Approximate values from a learned model

[ML-r2SCAN+rVV10] rhombohedral Ag₃RuCl₆ [#146]: m*_DOS (electrons) = 8 m_e
[ML-r2SCAN+U] monoclinic MgMn₄O₈ [#5]: m*_DOS (electrons) = 2.4 m_e
[ML-r²SCAN] cubic ScPtBi [#216]: m*_DOS (electrons) = 0.19 m_e
[ML-r²SCAN] K2TlCrOF8 [P-1]: m*_DOS (electrons) = 8 m_e
[ML-r²SCAN] rhombohedral Eu₂BN₂Cl [#166]: m*_DOS (electrons) = 0.4 m_e
[ML-r²SCAN] triclinic KP₃Ru₂SO₁₄ [#2]: m*_DOS (electrons) = 11 m_e
[ML-r²SCAN] rhombohedral Na₂Mg(CO₃)₂ [#160]: m*_DOS (electrons) = 1.3 m_e
[ML-r²SCAN] monoclinic Fr₂Cu₂GeS₄ [#6]: m*_DOS (electrons) = 0.4 m_e
[ML-r²SCAN] KInO2 [C2/c]: m*_DOS (electrons) = 0.3 m_e
[ML-r²SCAN] orthorhombic CsH₂PO₂ [#62]: m*_DOS (electrons) = 2.5 m_e
[ML-r²SCAN] YLaN2 [P21/c]: m*_DOS (electrons) = 0.7 m_e
[ML-r2SCAN+U+rVV10] triclinic ZnSb₂F₁₂ [#2]: m*_DOS (electrons) = 0.6 m_e
[ML-r2SCAN+U] orthorhombic Sr₄Ca₃O₁₀ [#64]: m*_DOS (electrons) = 3 m_e
[ML-r²SCAN] cubic SrCaSiZrO₆ [#216]: m*_DOS (electrons) = 2.1 m_e
[ML-r²SCAN] hexagonal LuInO₃ [#185]: m*_DOS (electrons) = 0.4 m_e
[ML-r2SCAN+rVV10] monoclinic Tl₂SrNpSe₄ [#10]: m*_DOS (electrons) = 6 m_e
[ML-r2SCAN+rVV10] VOF3 [P-1]: m*_DOS (electrons) = 24 m_e
[ML-r2SCAN+rVV10] monoclinic AgBeAlTe₃ [#8]: m*_DOS (electrons) = 0.6 m_e
[ML-r²SCAN] hexagonal GaAs₂O₆ [#173]: m*_DOS (electrons) = 0.9 m_e
[ML-r²SCAN] cubic VIrCuGa [#216]: m*_DOS (electrons) = 2.1 m_e
[ML-r2SCAN+rVV10] monoclinic Rb₈O₃I₂ [#12]: m*_DOS (electrons) = 0.4 m_e
[ML-r²SCAN] cubic Bi₃Sc₅O₁₂ [#230]: m*_DOS (electrons) = 3 m_e
[ML-r2SCAN+rVV10] rhombohedral KSmTe₂ [#166]: m*_DOS (electrons) = 1.3 m_e
[ML-r2SCAN+rVV10] monoclinic C₁₀H₉O [#14]: m*_DOS (electrons) = 6 m_e
[ML-r²SCAN] trigonal Fr₆Na₉Fe₅H₃₂ [#149]: m*_DOS (electrons) = 4 m_e
[ML-r2SCAN+rVV10] tetragonal EuYbH₂At₂ [#99]: m*_DOS (electrons) = 0.6 m_e
[ML-r²SCAN] trigonal LuPO₄ [#152]: m*_DOS (electrons) = 0.5 m_e
[ML-r²SCAN] orthorhombic ScNpO₃ [#62]: m*_DOS (electrons) = 7 m_e
[ML-r²SCAN] orthorhombic Y₃AlSe₆ [#36]: m*_DOS (electrons) = 1.4 m_e
[ML-r²SCAN] orthorhombic RhPTe [#61]: m*_DOS (electrons) = 1.2 m_e
[ML-r²SCAN] Rb3B6Se10Br [R3m]: m*_DOS (electrons) = 1.7 m_e
[ML-r2SCAN+rVV10] trigonal CaSrAg₂P₂ [#164]: m*_DOS (electrons) = 1.3 m_e